Surrogate-model predictions

formula & functional & remark & work of separation [J/m²] \\
\hline
barium zirconate (110) [Pm-3m] with a diplatinum silicide (101) [I4/mmm] overlayer & ML-predicted r²SCAN+rVV10 & this method failed a lab check: work of separation & 1.28 \\
R-3m HgIn(10-14) on Fd-3m C(110) & ML-predicted r²SCAN+rVV10 & this method failed a lab check: work of separation & 2.08 \\
LaPd$_3$ (111) [Pm-3m] with a beryllium (0001) [P6$_3$/mmc] overlayer & ML-predicted r²SCAN+rVV10 & - & 2.97 \\
lithium peroxide (10-12) [P6$_3$/mmc] with a vanadium (100) [Im-3m] overlayer & ML-predicted r²SCAN+rVV10 & this method failed a lab check: work of separation & 7.97 \\
lanthanum (001)/MnP-type platinum silicide (111) interface & ML-predicted r²SCAN+rVV10 & this method has passed no lab check, and failed one on pairs that react & 3.1 \\
zirconium monogermanide (001) [Pnma] with a scandium trialuminide (110) [Pm-3m] overlayer & ML-predicted r²SCAN+rVV10 & - & 2.13 \\
titanium aluminum carbide 312 (0001) [P6$_3$/mmc] with a sodium (110) [Im-3m] overlayer & ML-predicted r²SCAN+rVV10 & - & 1.26 \\
dizirconium silicide (001) [I4/mcm] with a zirconium (0001) [P6$_3$/mmc] overlayer & ML-predicted r²SCAN+rVV10 & - & 3.55 \\
hafnium (0001) [P6$_3$/mmc] with a dirhodium phosphide (100) [Fm-3m] overlayer & ML-predicted r²SCAN+rVV10 & - & 5.93 \\
Cu(001) on CoSi(001) (FeSi structure) & ML-predicted r²SCAN+rVV10 & this method has passed no lab check, and failed one on pairs that react & 3.18 \\
sodium fluoride (100) [Fm-3m] with an iridium oxide (101) [P4$_2$/mnm] overlayer & ML-predicted r²SCAN+rVV10 & this method failed a lab check: work of separation & 0.49 \\
tungsten (100) [Im-3m] with a Cu$_2$SnTe$_3$ (101) [Imm2] overlayer & ML-predicted r²SCAN+rVV10 & - & 3.07 \\